Rough figures, taken from calculations and perturbed at random.

With approximate r2SCAN, the segregation energy from bulk Si for Na as an interstitial at the interface of Si0.5Ge0.5 on Si(110) (1.19×10¹⁴ per cm²) (remark: the alloy is an ordered stand-in) is about -0.2 eV.
The approximate r2SCAN value of the segregation energy from bulk Si for Zn replacing Ge or Si at the interface between Si0.5Ge0.5 and the Si(111) substrate (incorporated dose: 0.65x10^14 at/cm2) (remark: the alloy is an ordered stand-in) is about -0.46 eV.
Checked the approximate r2SCAN segregation energy from bulk In0.5Ga0.5As for B in place of Ga or In at the interface of In0.5Ga0.5As on InP(001) (1.43×10¹⁴ per cm²) and got -0.16 eV.
For substitutional Sb on the As or P site at the In0.5Ga0.5P/GaAs(001) heterointerface (incorporated dose: 1.56x10^14 at/cm2), approximate HSE06 gives the segregation energy from bulk GaAs as about -0.01 eV.
Result for substitutional Si on the Al or Ga site at the Al0.25Ga0.75As/GaAs(001) heterointerface (incorporated dose: 1.56x10^14 at/cm2), approximate HSE06 level, segregation energy from bulk Al0.25Ga0.75As: 0.0 eV.
Going by approximate r2SCAN, the segregation energy from bulk Si0.75Ge0.25 for As replacing Ge or Si at the interface between Si0.75Ge0.25 and the Si(110) substrate (incorporated dose: 1.19x10^14 at/cm2) (remark: the alloy is an ordered stand-in) should be about -0.03 eV.
For Cl as an interstitial at the interface of Si on Si0.75Ge0.25(001) (1.66×10¹⁴ per cm²) (remark: the alloy is an ordered stand-in), the segregation energy from bulk Si expected from approximate HSE06 is about -0.03 eV.
